ML-DFT (r2SCAN) predicts that hexagonal Os2VYb (P6_3/m, no. 176) has an unscreened plasma frequency of 2.4 eV.

ML-DFT (r2SCAN) predicts that Pa3PN4 (R-3m) has a modulus of rigidity of 89 GPa.

ML-DFT (r2SCAN) predicts that Y86B14 metallic glass (remark: a learned potential made the glass) has a formation energy E_f of 0.0 eV per atom.

ML-r2SCAN+rVV10 predicts that a-Si0.73Ca0.18Mg0.09O1.53N0.133 (remark: a learned potential made the glass) has a formation energy E_f of -2.9 eV per atom.

ML-r2SCAN+rVV10 predicts that Cu6Sn5(110) covered by ZrSe3(001) (remark: this method failed a lab check) has a work of separation of 0.8 J/m^2.

ML-DFT (r2SCAN) predicts that a neutral O vacancy in Bi4Sb6O21 (P-62c) (O-rich) has a defect formation enthalpy ΔH_f of 2.9 eV.

ML-DFT (r2SCAN) gives orthorhombic Ir3V2MgSb3 (Imm2, no. 44) a modulus of rigidity of 64 GPa.

ML-DFT (r2SCAN) predicts that orthorhombic Be2NdBN3H (Ama2, no. 40) has a heat of formation of -1.2 eV per atom.